crystal	space group	theory	result
Sr2ZnP2	Cmc21, no. 36	ML-r2SCAN meta-GGA	hole polaron binding 29 meV
Cs8HBr3F4	R-3m, no. 166	ML-r2SCAN + spin-orbit coupling	r2SCAN gap with the coupling 3.55 eV